Approximate values: calculated results with some random noise added.

For a defect pair of oxygen in an interstitial position and a silicon substitutional in Ge, the binding energy of the complex (energy released on pairing) for neutral pair from neutral constituents at the approximate hybrid DFT (HSE06) level of theory is 0.90 eV.
For a defect pair of strontium substituting for hafnium and magnesium substituting for hafnium in ferroelectric orthorhombic HfO2 (remark: the host may rearrange around Mg_Hf–Sr_Hf(0); the host may rearrange around Mg_Hf(0)), the binding energy of the complex (energy released on pairing) for (Mg(Hf)–Sr(Hf))^0 from Mg(Hf)^0 + Sr(Hf)^0 expected from approximate PBE0 is about 2.34 eV.
For a MoSSe/WSSe van der Waals heterostructure, the approximate r2SCAN+rVV10 with HSE06 band edges conduction band offset E_c(MoSSe) − E_c(WSSe) is 0.00 eV.
What does approximate hybrid DFT (HSE06) give for the binding energy of the complex (energy released on pairing) for (Li(Zn)–Li(Zn))^2- from Li(Zn)^- + Li(Zn)^- of a defect pair of lithium substituting for zinc and lithium substituting for zinc in GaInO4Zn (P2/m, an ordered alloy)? about -0.61 eV.
For a system consisting of AlLuO3 in contact with Si (remark: a learned potential made the glass; this method failed its lab check), the approximate r2SCAN with hybrid band edges conduction band offset E_c(AlLuO3) − E_c(Si) is about 1.65 eV.
With the approximate r2SCAN (VASP, on a learned potential's structure, cutoff ev: 450, mesh ang: 32) functional, the segregation energy per point defect for Ir Σ5(210) GB (×2 cell) + Si_i (site 1) + B_i (site 2) works out to -1.21 eV.
What does approximate hybrid DFT (HSE06) give for the binding energy of the complex (energy released on pairing) for (F(i)–F(i))^2- from F(i)^- + F(i)^- of a defect pair of a fluorine interstitial and a fluorine interstitial in cubic CaF2? about -0.19 eV.
The energy of segregation from the silicon interior to the interface that approximate hybrid DFT (HSE06) assigns to an interfacial Bi_Ge or Bi_Si defect in the Ge/Si(111) heterostructure (1.95×10¹⁴ per cm²) is about 0.04 eV.
